# A fitted model's guesses for materials that may not exist

compound  space group  system  functional  remark  result
ordered Zr0.75Ti0.25O2  P-1  oxygen vacancy migration, ion charge: -2, path: the easiest  ML-r2SCAN on a learned potential's paths  -  migration energy 0.75 eV
Al0.3125Ga0.6875Sb/Al0.0625Ga0.9375Sb on GaSb(110)  -  -  ML-HSE06 + spin-orbit coupling  this method failed a lab check  conduction-band offset (Al0.0625Ga0.9375Sb minus Al0.3125Ga0.6875Sb) -0.23 eV
Ag2Ga3Si8Sn3Y4  P-4m2  -  ML-DFT-r2SCAN  -  formation energy -0.31 eV per atom
Al2CV3  P4_132  -  ML-DFT-r2SCAN  -  plasma energy 1.88 eV
film of Mo3Si on a-HfSiO4  -  -  ML-DFT-r2SCAN  a learned potential made the glass; this method failed a lab check  effective work function of the metal on the dielectric 4.19 eV
Ag3AsS4(120) slab  Pmn2_1  -  ML-r2SCAN+rVV10  -  surface formation energy 0.33 J/m2
CaHg2Pd4Ti  R-3m  -  ML-DFT-r2SCAN  -  formation energy -0.48 eV per atom
amorphous Sn0.72Ge0.17Zn0.11Ox  -  -  ML-r2SCAN+rVV10  a learned potential made the glass  material density 6.16 g/cm^3
Na2O7TeW  P2_1  -  ML-DFT-r2SCAN  -  formation energy -1.88 eV per atom
Al2SbTe(0001) slab  P-3m1  -  ML-RPBE  -  *CO adsorption energy ΔE from RPBE 0.05 eV
Nb2Au3Pd  P63/mmc  (20-21) surface  ML-DFT-r2SCAN  -  surface formation energy 1.65 J/m2
Zr3Ga3Co12As3Rh5  P-6  -  ML-DFT-r2SCAN  -  estimated E_g 0.00 eV
Ca2Cu3Na3Se8Y2  P-1  vacant selenium site (Va_Se)  ML-DD-RSH-CAM  further charges may be stable  (+/0) defect level above the top of the valence band 1.54 eV
P63/mmc Zr2N2S(0001) on Ia-3 Lu2O3(110)  -  -  ML-r2SCAN+rVV10 with HSE06 band edges  -  valence-band offset (Zr2N2S minus Lu2O3) 2.10 eV
amorphous Al71Ti19B10  -  -  ML-DFT-r2SCAN  a learned potential made the glass  energy of formation -0.11 eV per atom
a-ZrO2 gate dielectric on single-layer WS2  -  -  ML-r2SCAN with hybrid band edges, after melting in r2SCAN  this method failed a lab check  conduction band offset (CBO, barrier for electrons) 1.41 eV